Estimates for ideal, clean interfaces

estimated r2SCAN+rVV10 predicts that I4_1/a BaMoO4(001) covered by P-4m2 Si3Ge(210) [diamond structure (310)] has a work of separation W_sep of 0.91 J m-2.

estimated r2SCAN+rVV10 predicts that Pt(111) on TaN(10−10) (tungsten carbide structure) (remark: this method has passed no lab check, and failed one on pairs that react) has a work of separation W_sep of 2.3 J m-2.

estimated r2SCAN+rVV10 gives I4/mmm VNi3(101) covered by I4/mcm Mo2B(001) a work of separation W_sep of 5.27 J m-2.

estimated r2SCAN+rVV10 predicts that Fm-3m PaN(111) covered by P4/mmm FePd(001) has a work of separation W_sep of 3.93 J m-2.